Approximate values from a learned model for real and hypothetical materials (not first-principles results)

Q: What does ML-r2SCAN give for a-In₀.₅₄Al₀.₄₆O₁.₅ (remark: a learned potential made the glass)?
A: The static dielectric constant ε0 is 12.6.

Q: What does ML-r2SCAN+rVV10 give for monolayer SnS2 on HfSiS?
A: The unrelaxed work of separation W_sep is 0.24 J/m^2.

Task: estimate the ML-r2SCAN+rVV10 with HSE06 band edges result for In(101) on CdF2(111) (fluorite structure).
Answer: Ec − EF at the interface 0.13 eV

Task: estimate the ML-r2SCAN result for the (201) surface of monoclinic Fe₈Co₂Ni [#12].
Answer: electron work function 4.13 eV

Q: What does ML-r2SCAN give for a neutral vacant aluminum site in orthorhombic Ca₆Al₆Pd₃Ru₃Pt₅ [#30] (Al-rich chemical potentials)?
A: The energy of formation is 3.05 eV.

Q: What does ML-HSE06 give for In2PaNbO8 [Cmmm]?
A: The estimated band gap is 3.99 eV.

Task: estimate the ML-r2SCAN+rVV10 result for the (010) surface of monoclinic Ba₃H₂As₄ [#15] (from the bulk band edges).
Answer: ionization potential (IP) 3.26 eV

Task: estimate the ML-r2SCAN+rVV10 result for cubic lithium selenide (110) on a hexagonal Al₅C₃N(0001) substrate (remark: this method failed a lab check).
Answer: work of separation per unit area 0.46 J/m^2